A fitted model's guesses for possibly hypothetical materials

Zn<sub>2</sub>TiO<sub>4</sub> (space group Imma, #74), platinum in an interstitial position (Pt<sub>i</sub>)
functional: ML-r2SCAN, against HSE06's band edges
deepest defect transition level, from the nearer of the VBM and CBM: 1.30 eV

V<sub>2</sub>O<sub>5</sub> (space group C2/m, #12), oxygen self-interstitial (O<sub>i</sub>)
functional: ML-r2SCAN, against HSE06's band edges
deepest defect transition level, from the nearer of the VBM and CBM: 1.34 eV

K<sub>6</sub>ZnS<sub>4</sub> (space group P6<sub>3</sub>mc, #186), phosphorus replacing sulfur (P<sub>S</sub>)
functional: ML-r2SCAN+rVV10, against HSE06's band edges
deepest defect transition level, from the nearer of the VBM and CBM: 1.32 eV

Si<sub>2</sub>ON<sub>2</sub> (space group Cmc2<sub>1</sub>, #36), bismuth replacing silicon (Bi<sub>Si</sub>)
functional: ML-r2SCAN, against HSE06's band edges
deepest defect transition level, from the nearer of the VBM and CBM: 2.50 eV